Machine-learning estimates, not calculations

## monoclinic TaAs2(10-1) deposited on trigonal Ti6O(0001)
surrogate r2SCAN+rVV10 results
work of separation (WoS): 3.31 J/m^2

## tetragonal NbAs(001) deposited on antiperovskite Na3OCl(100)
surrogate r2SCAN+rVV10 results
remark: this method failed a lab check: work of separation
work of separation (WoS): 1.92 J/m^2

## Re(0001) on top of rutile-type SnO2(100)
surrogate r2SCAN+rVV10 results
remark: this method failed a lab check: a work of adhesion's change between two substrates
interfacial cleavage energy: 2.92 J/m^2

## orthorhombic Ag3Sn(100) deposited on orthorhombic K2PtS2(011)
surrogate r2SCAN+rVV10 results
remark: this method failed a lab check: work of separation
work of separation (WoS): 0.54 J/m^2